Predictions of a model fitted to DFT for possibly hypothetical materials (not first-principles results):

largely disordered Ni3Ti on amorphous ZrO2 by ML-DFT-r2SCAN (remark: a learned potential made the glass; this method failed a lab check) -> effective workfunction Φ_eff 3.94 eV
NiGe3P4 in I-42m, No. 121 by ML-DFT-HSE06 -> estimated energy band gap 0.52 eV
amorphous 67.7ZnO·24.7ZrO2·7.5In2O3 by ML-DFT-r2SCAN (remark: a learned potential made the glass) -> dielectric constant κ (static) 16.5
CuRh2S4O3 in P21/m by ML-r2SCAN+rVV10 (remark: without LO-TO splitting) -> highest-frequency Γ mode without LO–TO splitting 770 cm^-1
Mn3Pd4Pt18Au8 in Imm2, No. 44 by ML-DFT-r2SCAN -> bulk modulus 210 GPa
C14H18N2S6 in P-1, No. 2, H and S on each other's sites, charge: 0 by ML-DFT-r2SCAN -> swap energy ΔE_swap for two nearby atoms 1.03 eV
P-3m1 MgCl2(0001) on R-3m La2GeI2(0001) by ML-r2SCAN+rVV10 with HSE06 band edges -> valence band offset ΔEv (positive if lower in La2GeI2) -3.86 eV
junction between Si1−xGex (x = 0.96875) and Al0.3125Ga0.6875P0.625Sb0.375, coherently strained to (001)-oriented GaAs by ML-HSE06 + spin-orbit coupling (remark: this method failed a lab check) -> conduction band offset ΔEc (positive if lower in Si0.03125Ge0.96875) 0.18 eV
amorphous SiO2/HfO2 with a mixed-oxide dipole layer (75% Te, 25% Dy) by ML-DFT-r2SCAN (remark: a learned potential made the glass; this method failed a lab check; the HfO2 is largely crystalline) -> ΔVth -0.692 V
Sn3SiO8 in Immm, No. 71 by ML-DFT-r2SCAN -> direction-averaged coefficient of linear thermal expansion (CLTE) at 300 K 5.2 ppm/°C
Zr2VO6 in P4_2/mnm, No. 136, (110) face by ML-RPBE -> RPBE-calculated carbon adsorption energy ΔE_C* 4.45 eV
K9Li3As4O16 in P-42_1m, No. 113 by ML-DFT-r2SCAN -> static εr 8.3
LuSe2 in Pnma, (010) surface, from the bulk band edges by ML-DFT-HSE06 -> ionization potential (IP) 5.57 eV
P-6m2 MoP(0001) on P3121 AlPO4(0001) by ML-r2SCAN+rVV10 with HSE06 band edges (remark: this method failed a lab check) -> electron barrier height 2.88 eV
In5Ga3 in Imm2, No. 44 by ML-DFT-r2SCAN -> shear modulus μ 7.7 GPa
Fe8V3Pt in I4/mmm, No. 139, (107) face by ML-DFT-r2SCAN -> surface energy per unit area 2.55 J m⁻²
junction between Hg0.6875Zn0.3125S0.6875Te0.3125 and AlxGa1−xSb (x = 0.6875), coherently strained to (001)-oriented ZnTe by ML-HSE06 + spin-orbit coupling (remark: this method failed a lab check) -> valence band offset ΔEv (positive if lower in Al0.6875Ga0.3125Sb) -0.55 eV
ZrNi4Sb2 in I-42m, No. 121 by ML-DFT-PBEsol -> bulk modulus 147 GPa
Y3Pd2Zn4 in Cmmm, No. 65 by ML-DFT-r2SCAN -> bulk modulus 83 GPa
Cs2Ca2Mg2Ta3O13 in C2/c, No. 15 by ML-r2SCAN, quasi-harmonic to first order -> r2SCAN-calculated average linear thermal expansivity at T = 300 K 11.4 ppm/°C
Ba5In2O2 in C2/m, No. 12, (001) face by ML-DFT-r2SCAN -> r2SCAN-calculated hydrogen adsorption energy ΔE_H -0.60 eV
YGaO3 in Pnma, Ga and Y on each other's sites, charge: 0 by ML-DFT-r2SCAN -> swap energy ΔE_swap for two nearby atoms 2.90 eV
Sr4Sc7NbGaN7 in P4/mmm, No. 123, neutral nitrogen vacancy, N-rich by ML-DFT-r2SCAN -> defect formation enthalpy ΔHf 4.20 eV
amorphous Ta39Ti32Al29 oxide by ML-r2SCAN with HSE06's shift (remark: a learned potential made the glass; this method failed a lab check) -> estimated Tauc bandgap Eg 4.34 eV